These calculated values have been blurred a little, so none is exact

Q: What does approximate HSE06 give for a Cu_i interstitial beside N substituting for O in monoclinic HfO2 in P21/c (remark: N_O–Cu_i(+5) may not be converged; the host may rearrange around N_O(+3))?
A: The fixed-charge binding energy (q = +5) is -0.97 eV.